B6IrNb6Si (space group P4mm) / ML-PBEsol / resistivity at 300 K: 28.8 μΩ cm
In4O4SiZn (space group P-4m2) / ML-r2SCAN / resistivity at 300 K: 36.6 μΩ cm
SrCoGe (space group P4/nmm) / ML-PBEsol / resistivity at 300 K: 30.9 μΩ cm
PdAu2 (space group R-3m) / ML-PBEsol + spin-orbit coupling / resistivity at 300 K: 4.56 μΩ cm
La2BC (space group Cmcm) / ML-r2SCAN / resistivity at 300 K: 79 μΩ cm
Fe2Re25Rh3 (space group R3) / ML-PBEsol / resistivity at 300 K: 80 μΩ cm
Cu2Sr3 (space group R-3) / ML-r2SCAN / resistivity at 300 K: 41.8 μΩ cm
Er3Se6Sr2 (space group C2/m) / ML-r2SCAN / resistivity at 300 K: 36.7 μΩ cm
Co3RuSbSrV (space group P63/mmc) / ML-PBEsol + spin-orbit coupling / resistivity at 300 K: 87 μΩ cm
As9S7Sn12V2 (space group I-42m) / ML-r2SCAN / resistivity at 300 K: 127 μΩ cm
CoGe2Tm2 (space group C2/m) / ML-r2SCAN / resistivity at 300 K: 76 μΩ cm
La5SSb4 (space group I4/m) / ML-PBEsol + spin-orbit coupling / resistivity at 300 K: 30.8 μΩ cm